Machine-learning estimates, not calculations

Within ML-predicted r2SCAN+rVV10, the perovskite GdGaO$_3$(100)/cubic Ho$_2$O$_3$(110) interface is found to have a separation work of 1.96 J m⁻².
the paraelectric BaAl$_2$O$_4$(0001)/cubic SrSe(100) interface was studied in ML-predicted r2SCAN+rVV10, where its separation work equals 1.26 J m⁻².